ML estimates:

When amorphous Co76Y14B10 is calculated with ML-r2SCAN (remark: a learned potential made the glass), the formation energy relative to the pure elements is 0.01 eV per atom.